Task: estimate the ML-hybrid DFT (HSE06) result for Au2HSbN4 [P3112, no. 151].
Answer: electronic permittivity 6.69

Q: What does ML-hybrid DFT (HSE06) give for AgIn2AsTe2 [I-4m2, no. 119]?
A: The electronic permittivity is 9.9.

Q: What does ML-DFT (r2SCAN) give for NiPt2F8 [C2/m, no. 12]?
A: The electronic permittivity is 4.10.

Task: estimate the ML-hybrid DFT (HSE06) result for Bi3FeO6 [Cmc21, no. 36].
Answer: electronic permittivity 5.69

Q: What does ML-DFT (r2SCAN) give for Y2ScZn6N7 [P21/m]?
A: The electronic permittivity by r2SCAN is 7.59.

Q: What does ML-hybrid DFT (HSE06) give for NaCrW2O8 [P2/c]?
A: The electronic permittivity is 4.23.

Q: What does ML-DFT (r2SCAN) give for CdB3O5(OH) [P-1, no. 2]?
A: The electronic permittivity is 2.85.

Task: estimate the ML-hybrid DFT (HSE06) result for LaBi12Sc11O36 [P1, no. 1].
Answer: electronic permittivity 4.95

Q: What does ML-DFT (r2SCAN) give for RbTlSiSe2S [C2/m]?
A: The electronic permittivity by r2SCAN is 4.89.

Task: estimate the ML-DFT (r2SCAN) result for ReI3 [Pmmn].
Answer: electronic permittivity by r2SCAN 7.11

Task: estimate the ML-hybrid DFT (HSE06) result for ZnIrF6 [R-3].
Answer: electronic permittivity 2.66

Task: estimate the ML-hybrid DFT (HSE06) result for Cu2ZrO4 [Imma, no. 74].
Answer: electronic permittivity 4.85